ML estimates for known or invented materials.

| Compound | Space group | Functional | Predicted band gap [eV] |
|---|---|---|---|
| La16PoSe8S15 | Cmm2 | ML-HSE06 | 2.02 |
| Al3In5SbAs7 | P-3m1 | ML-HSE06 | 0.67 |
| V3Pt3S8 | R-3m | ML-HSE06 | 0.00 |
| Ba12Hf6Zr5TiO36 | Pmmm | ML-HSE06 | 4.27 |
| Cr7ReBi16 | Pm | ML-HSE06 | 0.00 |
| Ti2I3Br3 | P21 | ML-HSE06 | 2.25 |
| MgSeO4 | P2/c | ML-HSE06 | 3.71 |
| C4H12N6 | P21/c | ML-GW (G0W0 from r²SCAN) | 7.55 |
| Si7H10I2N2OGe | P-1 | ML-HSE06 | 2.93 |
| Li3VO4 | P-421c | ML-G0W0 with spin-orbit coupling | 6.91 |
| LiTaCoIn | F-43m | ML-DD-r²SCANH with spin-orbit coupling | 0.97 |
| PbSi9O20 | P2/m | ML-DD-RSH-CAM with spin-orbit coupling | 6.67 |